Estimated by a model fitted to DFT

hexagonal La2O3, F_O-Ga_O complex / surrogate HSE06 / energy lowering upon pairing, F_O(+1) + Ga_O(-3) → F_O–Ga_O(-2) 0.9 eV
4H-SiC, vacancy of C next to interstitial Cl / surrogate HSE06 / stabilization energy of the pair in v_C(+2) + Cl_i(+1) → v_C–Cl_i(+3) 1.15 eV
cubic BN, Na on the B sublattice as a nearest neighbour of Ni occupying one B site / surrogate HSE06 / complex binding energy for total charge -2 0.8 eV
2H-AlN, extra Na atom between lattice sites with the H interstitial as its nearest neighbour / estimated HSE06 / pair binding energy at total charge 0 0.93 eV